crystal & symmetry & system & method & result \\
\hline
monoclinic Nb6C5 & C2/m & (001) face & ML-r²SCAN & surface energy 2.58 J/m2 \\
cubic LuSn & Fm-3m & (100) face & ML-r²SCAN & work function 4.22 eV \\